Surrogate-model predictions for possibly hypothetical materials.

ML-r2SCAN meta-GGA gives Cd2SiAg4GeSe8 (space group Pc) an estimated energy band gap of 0.9 eV.
ML-r2SCAN meta-GGA gives a CaFeRh₆(101) slab (space group #123) a specific surface energy of 1.8 J m-2.